Within ML-r2SCAN, a neutral magnesium-site vacancy in Dy$_{6}$Mg$_{23}$Sb in Fm$\bar{3}$m (magnesium-rich environment) is found to have an E$_{f}$ of 0.98 eV.
Within ML-r2SCAN, a neutral oxygen-site vacancy in strontium metaphosphate in P2$_{1}$/c (oxygen-rich environment) is found to have an E$_{f}$ of 3.98 eV.
Within ML-r2SCAN, a neutral zirconium-site vacancy in Zr$_{2}$Ni$_{17}$ in P6$_{3}$/mmc (zirconium-rich environment) is found to have an E$_{f}$ of 4.56 eV.
Within ML-r2SCAN, a neutral Y vacancy in Y7Cu4Pt10 in F-43m (Y-rich) is found to have an E$_{f}$ of 2.98 eV.